# Estimates from a network trained on simulations for materials that may not exist

ML-r2SCAN run on intermetallic Ta5Ru6Cu [No. 71] finished: shear modulus = 94 GPa
ML-r2SCAN+rVV10 with HSE06 band edges run on perovskite GdScO3(001)/monoclinic SrBi2O4(100) heterojunction (remark: 4f levels left out) finished: valence offset (film less substrate) = -0.20 eV